Machine-learning estimates, not calculations

## 3C-SiC, N_C substitution beside Cl at a C site
ML-estimated HSE06 results
binding energy for Cl_C(+3) + N_C(+1) → Cl_C–N_C(+4): -1.35 eV

## alpha-quartz SiO2 [P3221], Cu_i-F_i complex
ML-estimated HSE06 results
binding energy for all-neutral constituents: 5.87 eV

## zircon-type HfSiO4, Nb_Hf-O_Si pair
ML-predicted HSE06 results
energy released by the reaction Nb_Hf(-1) + O_Si(-2) → Nb_Hf–O_Si(-3): 1.08 eV

## diamond, single O atom replacing C in the first coordination shell of one Li atom in an interstitial position
ML-estimated HSE06 results
binding energy (positive if they attract) (Fermi level at the valence band's top): -0.1 eV

## monoclinic HfO2, interstitial Ni as a nearest neighbour of Ni on the Hf sublattice
ML-predicted HSE06 results
Fermi-level-dependent binding energy at the conduction band's bottom: 0.75 eV

## β-Ga2O3, Nb on Ga's site next to Sn on Ga's site
ML-predicted HSE06 results
neutral-state association energy: 0.02 eV

## zinc-blende InP, 1NN complex of a vacancy left by a missing In atom with the As_In substitutional defect
ML-predicted HSE06 results
fixed-charge binding energy for As_In(+2) + v_In(-1) → As_In–v_In(+1): 1.01 eV

## wurtzite ZnO, substitutional Mg on the Zn sublattice beside substitutional As on the Zn sublattice
surrogate HSE06 results
complex binding energy for total charge +2: 0.02 eV

## α-Al2O3, Be on Al's site next to S on O's site
ML-predicted HSE06 results
charge-conserving binding energy for Be_Al(-1) + S_O(+1) → Be_Al–S_O(0): 1.44 eV

## Si-I, pair made of a vanadium interstitial defect and Zn on a lattice site
surrogate HSE06 results
binding energy (positive if they attract) (Zn_Si(-1) + vanadium_i(+1) → Zn_Si–vanadium_i(0)): 1.96 eV

## hexagonal La2O3, B on the La site next to Ba replacing a La atom
ML-predicted HSE06 results
stabilization energy of the pair in B_La(0) + Ba_La(-1) → B_La–Ba_La(-1): 0.39 eV

## wurtzite GaN, interstitial N beside a Te_N substitution
surrogate HSE06 results
binding energy (positive if they attract) (Fermi level at mid-gap): -0.75 eV